Al3Ga10Fe4Sb17 (Ama2, No. 40) was studied in ML-r2SCAN+rVV10, where its zero-point vibrational energy equals 29 meV atom⁻¹.